In place of calculations or measurements, all entries below give a machine-learned model's estimate of what the named method would yield. Some random noise has been added.

For Zr₀.₉Y₀.₁O₁.₉₅ on Si(001) with Te on a host lattice site at the interface (remark: an idealized interface; a learned potential made the glass), ML-estimated DFT (r2SCAN) gives the best-site segregation energy as -1.2 eV.
Within the ML-estimated hybrid DFT (HSE06) approximation, the binding energy (positive if they attract) (between neutral defects) for the Co-Na pair (Co_Zr–Na_i) in monoclinic ZrO2 takes the value 5.1 eV.
The ML-estimated DFT (r2SCAN) relaxed work of separation for YF₃(111) coated with In(101), with S at a coverage of 3/4 ML at the boundary (remark: not checked against measurements) is about 0.3 J/m^2.
Method: ML-estimated hybrid DFT (HSE06); property: pair binding energy; structure: the 1NN complex of the Hf_W substitutional defect with the Si-on-Se substitution in WSe₂ monolayer (remark: all defects neutral); value: 0.37 eV.
Evaluating the impurity-modified work of separation for La₂SiO₅(100) covered first with C at an areal density of 2.9 nm^-2 and then with Pb(111) (remark: this method failed a lab check: a work of adhesion's change between two substrates) with ML-estimated r²SCAN+rVV10 gives 0.5 J/m^2.
ML-estimated DFT (r2SCAN) predicts the bulk-to-interface segregation energy for Ge occupying one Si site at the junction of La₀.₈Si₀.₂O₁.₆ and Si(001) (remark: an idealized interface; a learned potential made the glass) to be 0.3 eV.
Within ML-estimated DFT (r2SCAN), the energy of segregation (dopant at the optimal interface site minus dopant in the semiconductor) for an interstitial Ru atom at the Si(111) face beneath a layer of CoSi (FeSi type) (remark: an idealized interface) comes to -2.6 eV.
When Cr on Ga's site next to interstitial Co in wurtzite GaN (P63mc) is treated with ML-estimated hybrid DFT (HSE06), the binding energy for neutral pair from neutral constituents (positive = bound) is 1.73 eV.
For a system consisting of Li on Ge's site next to Na on Ge's site in diamond-cubic Ge (Fd-3m), the ML-estimated hybrid DFT (HSE06) association energy (neutral pair from neutral constituents, > 0 is attractive) is 1.7 eV.
The ML-estimated hybrid DFT (HSE06) number for the pair dissociation energy (energy needed to split the neutral pair into isolated neutral defects) of MoTe₂ monolayer in which an empty Mo lattice site has captured one Cr atom adsorbed on the sheet is 3.2 eV.
Property: interstitial trapping energy; system: diamond-cubic Ge (Fd-3m) containing an extra Ru atom between lattice sites attached to a dopant-vacancy complex of composition Sn4V (remark: all defects neutral); ML-estimated hybrid DFT (HSE06) value: 2.02 eV.
ML-estimated hybrid DFT (HSE06) predicts the pair binding energy (isolated defects minus complex) for neutral defects for V_As-Li_B in zinc-blende boron monoarsenide to be 2.26 eV.
ML-estimated hybrid DFT (HSE06) puts the binding energy (positive if they attract) (between neutral defects) for a defect pair of substitutional manganese and interstitial platinum in Si-I at 3.2 eV.
For Cu(111) deposited over an amount of N equivalent to 1/2 ML on Ru-terminated RuSi(111) (remark: this method has passed no lab check, and failed one on pairs that react), the ML-estimated r²SCAN+rVV10 relaxed separation work is about 2.5 J/m^2.
Density functional theory with ML-estimated hybrid DFT (HSE06) puts the binding energy (positive if they attract) (between neutral defects) for an interstitial Ti atom adjacent to Al-site Sc in corundum (Al2O3) at 1.62 eV.
